# Machine-learning estimates for materials that may not exist (not simulated directly)

[ML-r2SCAN+rVV10] bilayer MgBr2 (remark: this method failed a lab check): separation energy per unit area = 0.175 J/m2
[ML-r2SCAN+rVV10] bilayer SnTe2 (remark: this method failed a lab check): separation energy per unit area = 0.323 J/m2
[ML-r2SCAN+rVV10] 2L-CrI (remark: this method failed a lab check): separation energy per unit area = 0.249 J/m2
[ML-r2SCAN+rVV10] 2L-YAgP2Se6 (remark: this method failed a lab check): separation energy per unit area = 0.249 J/m2
[ML-r2SCAN+rVV10] 2L-Pd5AlBr2 (remark: this method failed a lab check): separation energy per unit area = 0.383 J/m2
[ML-r2SCAN+rVV10] 2L-Cd2Al2S5 (remark: this method failed a lab check): separation energy per unit area = 0.304 J/m2
[ML-r2SCAN+rVV10] 2L-NbPdSe4 (remark: this method failed a lab check): separation energy per unit area = 0.371 J/m2
[ML-r2SCAN+rVV10] 2L-VTiTe3 (remark: this method failed a lab check): separation energy per unit area = 0.335 J/m2
[ML-r2SCAN+rVV10] 2L-NbOsSe4 (remark: this method failed a lab check): separation energy per unit area = 0.366 J/m2
[ML-r2SCAN+rVV10] 2L-Ni2TiTe2 (remark: this method failed a lab check): separation energy per unit area = 0.383 J/m2
[ML-r2SCAN+rVV10] 2L-Sb2AsSe2 (remark: this method failed a lab check): separation energy per unit area = 0.374 J/m2
[ML-r2SCAN+rVV10] 2L-CrSbS4 (remark: this method failed a lab check): separation energy per unit area = 0.272 J/m2
[ML-r2SCAN+rVV10] 2L-Cu3Ge2O6Br2 (remark: this method failed a lab check): separation energy per unit area = 0.263 J/m2
[ML-r2SCAN+rVV10] bilayer Os5P2Te4 (remark: this method failed a lab check): separation energy per unit area = 0.450 J/m2
[ML-r2SCAN+rVV10] bilayer MnBr2 (remark: this method failed a lab check): separation energy per unit area = 0.195 J/m2
[ML-r2SCAN+rVV10] 2L-YCI (remark: this method failed a lab check): separation energy per unit area = 0.238 J/m2